Approximate values from a learned model:

formula & space group & case & theory & remark & result \\
\hline
hafnium sulfide Hf$_{2}$S$_{3}$ & No. 11 & - & ML-r2SCAN+rVV10, from the Fermi surface & - & direction-averaged plasma frequency 1.44 eV \\
Ge/GaAs0.875P0.125 on AlSb(001) & - & - & ML-HSE06 + SOC & this method failed a lab check & barrier height for electrons going from the first layer to the second layer 0.16 eV \\
Zr2BaO & I4/m & (001) surface & ML-r2SCAN meta-GGA & - & electron work function 2.34 eV \\
Ba$_{3}$Ca$_{2}$Ga$_{4}$Si$_{6}$Ni$_{5}$Pt$_{10}$ & No. 123 & - & ML-r2SCAN meta-GGA & - & estimated electronic band gap 0.00 eV \\
zirconium tin germanide Zr$_{2}$SnGe$_{3}$ & No. 111 & (001) surface & ML-r2SCAN meta-GGA & - & specific surface energy 1.06 J/m^2 \\
face-centered tetragonal indium & - & dilute Mn solute & ML-r2SCAN meta-GGA & - & dissolution energy from the elemental solute 0.41 eV \\
C$_{4}$H$_{6}$NiO$_{6}$ & No. 14 & - & ML-r2SCAN+U+rVV10 and HSE06 & - & static dielectric constant 4.10 \\
amorphous Hf$_{0.76}$Al$_{0.12}$Zr$_{0.12}$O$_{1.203}$N$_{0.491}$ & - & - & ML-r2SCAN+rVV10 & a learned potential made the glass & formation energy per atom (E$_{form}$) -3.05 eV atom⁻¹ \\